Machine-learned estimates follow: all values approximate what the named method would give, and none is a calculation or measurement. Some random noise has been added.

Evaluating the film-substrate work of separation (including relaxation, with the impurity remaining on the surface where it is more stable) for the Bi(0001)/baddeleyite-type ZrO2(-111) stack with a sheet density of 9.8e14 Cl atoms per cm² between the layers (remark: this method failed a lab check: a work of adhesion's change between two substrates) with surrogate r2SCAN+rVV10 gives 0.4 J/m².
For the pair binding strength (energy by which the neutral pair lies below its separate neutral constituents) of O substituting for C as a nearest neighbour of an extra Cu atom between lattice sites in 3C-SiC, surrogate HSE06 yields about 1.30 eV.
Turning to Sn at a site normally held by Si at the interface of SiGe(110) with an overlayer of Sc3Si5 (remark: an idealized interface), the surrogate r2SCAN segregation energy (best interface site versus semiconductor bulk, negative values favour pile-up) amounts to -0.48 eV.
System: one Sc atom in an interstitial position at the plane of contact between NiAs2 and Ge(001) (remark: an idealized interface); functional: surrogate r2SCAN; interface segregation energy: about -2.83 eV.
Turning to the nearest-neighbour configuration of the Re_Zn substitutional defect and Co at a site normally held by Zn in ZnO (P63mc), the surrogate HSE06 pair binding energy (energy of the isolated neutral defects minus that of the neutral pair) amounts to 2.1 eV.
In this work, the relaxed separation energy per unit area for an interface holding 1.1e15 atoms/cm² of S between K(110) and TaN-ended TaN(10-11) (tungsten carbide structure) (remark: this method has passed no lab check, and failed one on pairs that react) at the surrogate r2SCAN+rVV10 level is 1.4 J/m².
We consider Ru occupying one W site adjacent to the Ti_W substitutional defect in monolayer WSe2 (remark: all defects neutral), for which the surrogate HSE06 pair binding energy is 1.0 eV.
Next is substitutional Sb on the Si site placed at the Mo8P5-on-Si(111) interface (remark: an idealized interface), where surrogate r2SCAN puts the dopant segregation energy (positive if the dopant prefers the semiconductor interior to every interface site) at -1.73 eV.
Q: What is the surrogate HSE06 attachment energy (one extra neutral interstitial joining a neutral cluster, positive if bound) for Al at an interstitial site bound to a vacancy whose nearest neighbours include one Mg in germanium? A: 2.9 eV.
According to surrogate HSE06, the neutral binding energy (referenced to the two isolated neutral defects, positive if pairing is favoured) for Si2N2O (Cmc21) with Co at an interstitial site sitting right next to the Al_i defect equals 2.70 eV.
With exchange and correlation described by surrogate HSE06, the binding energy for a defect pair in monolayer MoTe2 with a single Fe adatom next to a vacant Te site (remark: all defects neutral) is 1.1 eV.
